{"formula": "Sc3Ga on amorphous HfO2 with 4.5 O/nm² between them", "xc": "ML-r2SCAN meta-GGA", "remark": "a learned potential made the glass; this method failed a lab check", "effective work function [eV]": 3.40}
{"formula": "crystalline Nb₃W–a-HfSiO₄ interface, with 7 O/nm² at the interface", "xc": "ML-r2SCAN meta-GGA", "remark": "a learned potential made the glass; this method failed a lab check", "effective work function [eV]": 4.47}
{"formula": "SbMo–a-HfO₂ interface", "xc": "ML-r2SCAN meta-GGA", "remark": "a learned potential made the glass; this method failed a lab check", "effective work function [eV]": 4.49}
{"formula": "crystalline Hf₃YC₄–a-Al₂O₃ interface", "xc": "ML-r2SCAN meta-GGA", "remark": "a learned potential made the glass; this method failed a lab check", "effective work function [eV]": 3.65}
{"formula": "Ta₃Ga–a-ZrO₂ interface", "xc": "ML-r2SCAN meta-GGA", "remark": "a learned potential made the glass; this method failed a lab check", "effective work function [eV]": 3.99}
{"formula": "FePd–a-Al₂O₃ interface", "xc": "ML-r2SCAN meta-GGA", "remark": "a learned potential made the glass; this method failed a lab check", "effective work function [eV]": 4.79}
{"formula": "Au3Ti on amorphous HfO2 with 2 O/nm² between them", "xc": "ML-r2SCAN meta-GGA", "remark": "a learned potential made the glass; this method failed a lab check", "effective work function [eV]": 4.36}
{"formula": "largely disordered Lu–a-HfO₂ interface, with 7 O/nm² at the interface", "xc": "ML-r2SCAN meta-GGA", "remark": "a learned potential made the glass; this method failed a lab check", "effective work function [eV]": 3.36}
{"formula": "CaGa–a-Al₂O₃ interface", "xc": "ML-r2SCAN meta-GGA", "remark": "a learned potential made the glass; this method failed a lab check", "effective work function [eV]": 3.28}
{"formula": "crystalline ScVC₂–a-HfO₂ interface", "xc": "ML-r2SCAN meta-GGA", "remark": "a learned potential made the glass; this method failed a lab check", "effective work function [eV]": 3.97}
{"formula": "BaTl–a-HfO₂ interface, with 2 O/nm² at the interface", "xc": "ML-r2SCAN meta-GGA", "remark": "a learned potential made the glass; this method failed a lab check", "effective work function [eV]": 3.50}
{"formula": "crystalline NbZrC₂–a-HfO₂ interface", "xc": "ML-r2SCAN meta-GGA", "remark": "a learned potential made the glass; this method failed a lab check", "effective work function [eV]": 4.05}
{"formula": "NbTi on amorphous HfSiO4", "xc": "ML-r2SCAN meta-GGA", "remark": "a learned potential made the glass; this method failed a lab check", "effective work function [eV]": 4.03}
{"formula": "Ta₃V–a-Al₂O₃ interface", "xc": "ML-r2SCAN meta-GGA", "remark": "a learned potential made the glass; this method failed a lab check", "effective work function [eV]": 3.84}
{"formula": "Re₃Nb–a-HfO₂ interface", "xc": "ML-r2SCAN meta-GGA", "remark": "a learned potential made the glass; this method failed a lab check", "effective work function [eV]": 3.91}
{"formula": "Zn₃Ni–a-HfO₂ interface", "xc": "ML-r2SCAN meta-GGA", "remark": "a learned potential made the glass; this method failed a lab check", "effective work function [eV]": 3.78}
{"formula": "Y₃Ti–a-Al₂O₃ interface", "xc": "ML-r2SCAN meta-GGA", "remark": "a learned potential made the glass; this method failed a lab check", "effective work function [eV]": 3.40}
{"formula": "Ag₃W–a-ZrO₂ interface", "xc": "ML-r2SCAN meta-GGA", "remark": "a learned potential made the glass; this method failed a lab check", "effective work function [eV]": 4.02}
{"formula": "crystalline TaTi–a-HfO₂ interface", "xc": "ML-r2SCAN meta-GGA", "remark": "a learned potential made the glass; this method failed a lab check", "effective work function [eV]": 3.69}
{"formula": "W3Ta on amorphous ZrO2", "xc": "ML-r2SCAN meta-GGA", "remark": "a learned potential made the glass; this method failed a lab check", "effective work function [eV]": 4.00}
{"formula": "largely disordered PbTa–a-SiO₂ interface", "xc": "ML-r2SCAN meta-GGA", "remark": "a learned potential made the glass; this method failed a lab check", "effective work function [eV]": 4.04}
{"formula": "CaAl on amorphous HfO2", "xc": "ML-r2SCAN meta-GGA", "remark": "a learned potential made the glass; this method failed a lab check", "effective work function [eV]": 3.23}
{"formula": "Al₃Mn–a-HfO₂ interface", "xc": "ML-r2SCAN meta-GGA", "remark": "a learned potential made the glass; this method failed a lab check", "effective work function [eV]": 3.43}
{"formula": "Sc₃Cu–a-HfSiO₄ interface, with 7 O/nm² at the interface", "xc": "ML-r2SCAN meta-GGA", "remark": "a learned potential made the glass; this method failed a lab check", "effective work function [eV]": 3.69}